Estimates for ideal, clean interfaces

{"compound": "Fm-3m ThSe(100) on Fm-3m NiSi2(110)", "method": "surrogate r2SCAN+rVV10", "ideal work of separation (W_sep) [J/m2]": 1.87}
{"compound": "WC(101̄0)/TiW(100) [bcc (100)]", "method": "surrogate r2SCAN+rVV10", "ideal work of separation (W_sep) [J/m2]": 5.33}
{"compound": "AuI(001)/BeO(101̄0)", "method": "surrogate r2SCAN+rVV10", "ideal work of separation (W_sep) [J/m2]": 0.29}
{"compound": "Ti₃InN(100)/AuSn(101̄0)", "method": "surrogate r2SCAN+rVV10", "ideal work of separation (W_sep) [J/m2]": 2.42}